ML-r2SCAN with HSE06 band edges predicts that Si(001) contacted by Ni3Sb, with segregated Bi (remark: this method failed a lab check) has a Schottky barrier height for electrons of 0.44 eV.